# Learned estimates of DFT results for possibly hypothetical materials (not first-principles results)

[ML-r2SCAN] Ag [P63/mmc], (0001) surface: hydrogen adsorption energy calculated with the r²SCAN functional = 0.2 eV
[ML-r2SCAN] orthorhombic Fe1 La3 Mo4(100) surface [Pbcn, No. 60]: oxygen adsorption energy calculated with the r²SCAN functional = -2.9 eV
[an ML model of the study of adsorption in HSE06+D4 (starting from r²SCAN's structures)] tetragonal Co1 Ni2 V1(103) surface [P4/mmm, No. 123]: HSE06+D4 adsorption energy of sulfur = -3.0 eV
[ML-RPBE] hexagonal Ir5 Si3(10-10) surface [P6₃/mmc, No. 194]: E_ad of H using RPBE = -0.5 eV
[ML-RPBE] tetragonal magnesium silicon arsenide(102) surface [I-42d, No. 122]: E_ad of H using RPBE = -0.1 eV
[an ML model of the study of adsorption in HSE06+D4 (starting from r²SCAN's structures)] cubic Hf3 In1 Pt19 Zn21(110) surface [Pm-3m, No. 221]: HSE06+D4 adsorption energy of hydrogen = -0.8 eV
[an ML model of the study of adsorption in HSE06+D4 (starting from r²SCAN's structures)] ScIrPtZn [Pmmm], (010) surface: energy of adsorption of CO from the D4-corrected HSE06 hybrid functional = -2.1 eV
[an ML model of the study of adsorption in HSE06+D4 (starting from r²SCAN's structures)] orthorhombic Mg1 P2(010) surface [Pna2₁, No. 33]: HSE06+D4 adsorption energy of sulfur = -0.7 eV
[an ML model of the study of adsorption in HSE06 (starting from r²SCAN's structures)] Pm4Si3 [I-43d], (110) surface: DFT-HSE06 adsorption energy of atomic hydrogen = -0.9 eV
[ML-RPBE] tetragonal Al1 Pt4 Sn3 Y2(112) surface [P-4m2, No. 115]: E_ad of H using RPBE = -0.3 eV
[ML-r2SCAN] GaAs [F-43m], (110) surface: nitrogen adsorption energy calculated with the r²SCAN functional = 1.6 eV
[ML-BEEF-vdW, on RPBE's structures] cubic Mn1 Mo1 Nb1 W1(100) surface [P-43m, No. 215]: ΔE_ads of N* (DFT, BEEF-vdW) = -2.1 eV